Estimates, from a fitted model

Columns: ML-estimated mean atomic volume [Å³]; ML-estimated Debye temperature [kelvin]; ML-estimated enthalpy of formation from the elements [eV/atom]; ML-estimated Young's modulus E [gigapascals]
Ge2Cu9Bi6O22, 12.93, 310, -1.18, 100
Tl2Ag4O5, 15.40, 180, -0.42, 46
LaMg0.8Hf0.2Si2, 21.3, 390, -0.63, 130
As4C2H18N2NiO15, 9.77, 330, -0.94, 32
PrV2NdO8, 14.43, 380, -3.13, 110
F3C6SeClN2, 14.66, 190, -0.25, 12
BaSbO2Br, 22.1, 200, -2.21, 48
Sr3Ga2Ge4O14, 13.08, 440, -2.47, 130
SrLaEuH2O5, 12.82, 350, -2.83, 110
Li3Hg0.56Ga0.44 (Fm-3m), 17.05, 250, -0.24, 32
AgSe2, 22.7, 190, -0.08, 43
SrBa5S4Cl4O12 (C2/c), 18.96, 260, -2.52, 50
NaCo2S2, 16.36, 300, -0.69, 69
La0.8832Pr0.0768FeO3, 12.18, 470, -2.85, 200
TlCd0.94Hg0.06Cl3, 26.7, 160, -1.25, 28
EuKS2O8, 13.22, 340, -2.25, 65
BaCaV1.8P0.2Ag2O8, 14.47, 310, -2.35, 74
P10H11C3, 14.22, 250, 0.01, 14
Ca1.2Mg3Eu0.8P7Cu9, 15.57, 330, -0.58, 120
Cs2FeH2OF5, 16.52, 210, -2.35, 27
BeSnSb2, 27.3, 280, -0.01, 75
CaMo3P2O14, 12.94, 440, -2.33, 100
CrH3C5N2FO2, 12.12, 330, -0.51, 30
LiCaAl0.99Mo0.01F6, 11.71, 510, -3.86, 90